At the ML-r²SCAN level, orthorhombic In-Hf compound InHf [Pmma] shows a resistivity at 300 K of 27.6 μΩ cm.